Formula & Space group & Case & Theory & Remark & Formation energy with the Fermi level at midgap [eV] \\
\hline
U3Ag3SbO13 & P2/c & Ag self-interstitial, in the growth that favours it most & ML-r2SCAN with HSE06 band edges & further charges may be stable & 0.87 \\